Surrogate-model predictions

Pm-3m PrMg(100) on Pnma SrNbO3(010)
functional: estimated r²SCAN+rVV10
ideal work of separation (W_sep): 2.79 J/m2

Ca3VN3 (001) deposited on SrCaSn (001)
functional: estimated r²SCAN+rVV10
ideal work of separation (W_sep): 1.13 J/m2

Cmcm HfSi2(001) on Fm-3m ThN(111)
functional: estimated r²SCAN+rVV10
ideal work of separation (W_sep): 2.78 J/m2

I4/m Ti5Te4(100) on P63/mmc Cr2AlC(0001)
functional: estimated r²SCAN+rVV10
ideal work of separation (W_sep): 1.84 J/m2